Estimates for ideal, clean interfaces

ML-r2SCAN+rVV10 predicts that V2AlC (0001) deposited on Sn (101) has an interfacial work of separation of 3.29 J m⁻².
ML-r2SCAN+rVV10 predicts that the Ce (001)/Na2O (110) interface (remark: this method failed a lab check: a work of adhesion's change between two substrates) has an interfacial work of separation of 1.55 J m⁻².